Surrogate-model predictions

ML-r²SCAN+rVV10 run on Ca(111) deposited on FeB-type TiB(101) (remark: this method has passed no lab check, and failed one on pairs that react) finished: work of separation = 2.22 J/m²
ML-r²SCAN+rVV10 run on film of layered LiNbO2(0001) on α-BiNbO4(010) finished: work of separation = 1.57 J/m²
ML-r²SCAN+rVV10 run on P-3m1 La2O2Se(01-11) on P21/c HfO2(10-1) finished: work of separation = 1.43 J/m²
ML-r²SCAN+rVV10 run on film of cubic LaSe(100) on antifluorite Mg2Si(110) (remark: this method failed a lab check: work of separation) finished: work of separation = 1.18 J/m²
ML-r²SCAN+rVV10 run on P21/m TaSe3(001) on Fd-3m PrMg2(110) finished: work of separation = 2.08 J/m²
ML-r²SCAN+rVV10 run on film of MAX-phase V2GaC(0001) on orthorhombic ScAlN2(010) [wurtzite (10-10)] (remark: this method failed a lab check: work of separation) finished: work of separation = 2.64 J/m²
ML-r²SCAN+rVV10 run on P63/mcm Hf5Ge3(0001) on Im-3m Nb(111) finished: work of separation = 4.53 J/m²
ML-r²SCAN+rVV10 run on Pm-3m SrZrO3(110) on I4mm Pb2ZrTiO6(100) [perovskite (110)] finished: work of separation = 2.97 J/m²
ML-r²SCAN+rVV10 run on film of fcc Pd(100) on cubic MgAg(110) finished: work of separation = 3.77 J/m²
ML-r²SCAN+rVV10 run on film of tetragonal Zr2Si(001) on α-MoGe2(001) finished: work of separation = 3.98 J/m²
ML-r²SCAN+rVV10 run on film of hexagonal BN(0001) on tetragonal Zr3GeO8(001) finished: work of separation = 0.39 J/m²
ML-r²SCAN+rVV10 run on film of orthorhombic PtGe2(110) on cubic CdS(110) (remark: this method failed a lab check: work of separation) finished: work of separation = 0.69 J/m²